Within ML-r²SCAN+rVV10, Sr (001) in contact with LiTaO3 (11−20) (lithium niobate structure) (remark: this method failed a lab check) is found to have a work of separation of 1.33 J/m².

Within ML-r²SCAN+rVV10, Ta (110) in contact with IrO2 (101) (rutile structure) (remark: this method failed a lab check) is found to have a work of separation of 5.53 J/m².

Ag (111) in contact with KBr (001) (rock salt structure) was studied in ML-r²SCAN+rVV10 (remark: this method failed a lab check), where its work of separation equals 0.38 J/m².

TiAl (101) in contact with Ni2Si (101) (Co2Si structure) was studied in ML-r²SCAN+rVV10 (remark: this method failed a lab check), where its work of separation equals 3.95 J/m².

Within ML-r²SCAN+rVV10, Mo(110) on B-ended TiB2(0001) (aluminium diboride structure) (remark: this method failed a lab check) is found to have a work of separation of 6.16 J/m².

Within ML-r²SCAN+rVV10, Ga (010) in contact with Si-terminated W5Si3 (110) (W5Si3 structure) (remark: this method failed a lab check) is found to have a work of separation of 2.20 J/m².

Sb (0001) in contact with PdSi (111) (MnP structure) was studied in ML-r²SCAN+rVV10 (remark: this method failed a lab check), where its work of separation equals 1.00 J/m².

AgMg (110) in contact with TiAl-terminated Ti3AlN (111) (antiperovskite structure) was studied in ML-r²SCAN+rVV10 (remark: this method failed a lab check), where its work of separation equals 2.85 J/m².